Estimated by a model fitted to DFT

Crystal	Symmetry	System	Method	Remark	Result
MoS2	P63/mmc	H migration by the interstitial mechanism, bulk 2H, charge +1	ML-estimated HSE06	-	migration barrier 0.58 eV
zinc-blende AlAs	-	tin at an aluminum site paired with a V_As vacancy	ML-predicted HSE06	shallow levels aren't counted	position of the +2/0 level above the VBM 0.95 eV
GaP	F-43m	Y migration by the interstitial mechanism, zinc-blende, charge +1	ML-estimated r2SCAN	-	migration barrier 1.4 eV
zinc-blende GaSb	-	Ga monovacancy and an interstitial Cr atom on neighbouring sites	surrogate HSE06	-	binding energy of the complex formed via v_Ga(-2) + Cr_i(+1) → v_Ga–Cr_i(-1) 1.61 eV